Machine-learning estimates, not calculations

Crystal  Symmetry  System  Theory  Remark  Result
TiO2  P42/mnm  P migration by the interstitial mechanism, rutile, charge +1  ML-estimated r²SCAN  -  migration barrier 0.94 eV
m-HfO<sub>2</sub>  -  nearest-neighbor C<sub>Hf</sub>–Co<sub>i</sub> pair  ML-predicted HSE  -  binding energy of the complex for (C<sub>Hf</sub>-Co<sub>i</sub>)<sup>3+</sup> formed from C<sub>Hf</sub><sup>0</sup> + Co<sub>i</sub><sup>3+</sup> (energy cost of separating the pair) 1.91 eV
alpha-Al<sub>2</sub>O<sub>3</sub>  R-3c  nearest-neighbor Fe<sub>Al</sub>–Mg<sub>Al</sub> pair  estimated HSE  shallow levels aren't counted  (2-/-) double acceptor level below the conduction band 3.34 eV
BN  F-43m  Zr on B's site next to interstitial Mn  ML-HSE  shallow levels aren't counted  (+/2+) double donor level above the valence band 2.98 eV
GaN  -  nearest-neighbor Cd<sub>Ga</sub>–Co<sub>i</sub> pair  ML-HSE  shallow levels aren't counted  (0/+) donor level above the valence band 1.91 eV
monoclinic Ga<sub>2</sub>O<sub>3</sub>  -  nearest-neighbor P<sub>Ga</sub>–F<sub>i</sub> pair  ML-predicted HSE  -  binding energy of the complex for (P<sub>Ga</sub>-F<sub>i</sub>)<sup>+</sup> formed from P<sub>Ga</sub><sup>2+</sup> + F<sub>i</sub><sup>-</sup> (energy cost of separating the pair) 0.94 eV
ZnO  -  vacancy-mediated Ni diffusion on the Zn sublattice, neutral  estimated r²SCAN  -  migration barrier 1.37 eV
monoclinic ZrO<sub>2</sub>  -  nearest-neighbor F<sub>O</sub>–K<sub>i</sub> pair  estimated HSE  -  binding energy of the complex for Fermi level at the host's own trapped hole's level (energy cost of separating the pair) -0.11 eV
alpha-quartz SiO<sub>2</sub>  -  nearest-neighbor Zn<sub>Si</sub>–Zr<sub>Si</sub> pair  ML-HSE  -  binding energy of the complex for Fermi level at the conduction band minimum (energy cost of separating the pair) -0.24 eV
zinc-blende BAs  F-43m  Zr interstitial migration, +1 charge state  ML-estimated HSE  -  migration barrier 3.05 eV
AlN  -  nearest-neighbor Fe<sub>Al</sub>–Zr<sub>Al</sub> pair  surrogate HSE  shallow levels aren't counted  (0/+) donor level above the valence band 2.61 eV
β-Si<sub>3</sub>N<sub>4</sub>  P6<sub>3</sub>/m  Be interstitial migration, neutral  surrogate HSE  -  migration barrier 0.68 eV
4H-SiC  -  nearest-neighbor Br<sub>Si</sub>–C<sub>Si</sub> pair  ML-estimated HSE  -  binding energy of the complex for (Br<sub>Si</sub>-C<sub>Si</sub>)<sup>3+</sup> formed from Br<sub>Si</sub><sup>3+</sup> + C<sub>Si</sub><sup>0</sup> (energy cost of separating the pair) 0.33 eV
InGaZnO4  P2/m  Hf on Ga's site next to a vacancy of In, an ordered alloy  ML-estimated HSE  shallow levels aren't counted  (-/+) transition level above the valence band 1.01 eV
bixbyite Y<sub>2</sub>O<sub>3</sub>  Ia-3  S interstitial migration, -2 charge state  ML-estimated HSE  -  migration barrier 1.65 eV
Si  -  nearest-neighbor F<sub>Si</sub>–S<sub>Si</sub> pair  estimated HSE  -  binding energy of the complex for neutral pair from neutral constituents (energy cost of separating the pair) 2.97 eV
GaAs  -  nearest-neighbor Cu<sub>i</sub>–O<sub>i</sub> pair  ML-HSE  -  binding energy of the complex for (Cu<sub>i</sub>-O<sub>i</sub>)<sup>+</sup> formed from Cu<sub>i</sub><sup>+</sup> + O<sub>i</sub><sup>0</sup> (energy cost of separating the pair) 0.25 eV
InP  -  substitutional Ga on the P site complexed with the vanadium interstitial  ML-estimated HSE  -  binding energy of the complex for neutral pair from neutral constituents (energy cost of separating the pair) 1.97 eV
ordered Hf<sub>0.5</sub>Zr<sub>0.5</sub>O<sub>2</sub>  Pc  nearest-neighbor Ga<sub>Hf</sub>–Li<sub>Zr</sub> pair, ordered alloy phase  estimated HSE  shallow levels aren't counted  (2-/-) double acceptor level above the valence band 1.46 eV
zircon-type ZrSiO<sub>4</sub>  I4<sub>1</sub>/amd  vacancy-mediated S diffusion on the O sublattice, neutral  estimated HSE  -  migration barrier 4.14 eV